Estimated by a model fitted to DFT

Compound  Method  Remark  Ideal work of separation [J/m2]
film of CoAl(110) on YScO$_3$(001)  ML-estimated r²SCAN+rVV10  this method failed a lab check: work of separation  1.64
film of InNbO$_4$(110) on CsS(101)  ML-estimated r²SCAN+rVV10  -  0.77
film of Ac$_2$O$_3$(0001) on Ag$_2$BaSnS$_4$(010)  ML-estimated r²SCAN+rVV10  -  0.86
film of LaZn(110) on NiMnSb(110)  ML-estimated r²SCAN+rVV10  -  2.23
Im-3m Cr(100) on Pm-3m ThRh3(111)  ML-estimated r²SCAN+rVV10  -  3.58
P63/mmc Nb4AlC3(0001) on Pnma YScO3(100)  ML-estimated r²SCAN+rVV10  this method failed a lab check: work of separation  2.13
film of TiTe$_2$(0001) on CuAl$_2$(110)  ML-estimated r²SCAN+rVV10  -  0.68
film of V(100) on MgMoN$_2$(0001)  ML-estimated r²SCAN+rVV10  this method failed a lab check: work of separation  1.82